# Properties predicted by machine learning for possibly hypothetical materials (not first-principles results)

[ML-r2SCAN+rVV10] triclinic C₁₂H₁₀Cl₃N₂Sb(001) slab in P1̄, triclinic, from the bulk band edges: valence band maximum below the vacuum level = 5.83 eV
[ML-r2SCAN] tetragonal Ru₂MgSi₂(210) slab in P4/mbm, tetragonal: surface energy per unit area = 1.74 J m-2
[ML-r2SCAN+rVV10 with HSE06 band edges] fcc Cu(111) contact to rhombohedral ZnSnF₆(011̄2) (remark: this method failed a lab check): n-type Schottky barrier height = 0.21 eV
[ML-r2SCAN] orthorhombic GaYAs₂ in Pna2₁, orthorhombic: hole eff. mass = 0.51 m_e
[ML-r2SCAN+U+rVV10] trigonal V₂URbO₈ in P3̄m1, trigonal: G = 20.5 GPa
[ML-HSE06 with spin-orbit coupling where it matters, averaged at 300 K, over all directions] triclinic PbCd₂Li₆S₉ in P1, triclinic: avg. mh* at the HSE06 level = 1.52 m_e
[ML-r2SCAN] rhombohedral Ir₄RhLa₈ in R3̄m, rhombohedral: predicted bandgap energy = 0.00 eV
[ML-r2SCAN] MgBeSi2N4 in C2/m, (111) surface: valence band maximum below the vacuum level = 4.99 eV
[ML-HSE06 with spin–orbit coupling] ZnS0.5Te0.5/Al0.5Ga0.5As on InP(001) (remark: this method failed a lab check): conduction band lineup (Al₀.₅Ga₀.₅As measured from ZnS₀.₅Te₀.₅) = -0.16 eV
[ML-r2SCAN] ZrMo2 on diamond(001): interfacial energy = 3.41 J m-2
[ML-r2SCAN+rVV10 with HSE06 band edges] fcc Al(111) contact to orthorhombic Cd₂GeAs₄(100), lattice match 2 (remark: this method failed a lab check): n-type Schottky barrier height = 0.53 eV
[ML-HSE06] monoclinic SnCa₂O₂S₂(111) slab in C2/m, monoclinic, from the bulk band edges: valence band maximum below the vacuum level = 5.74 eV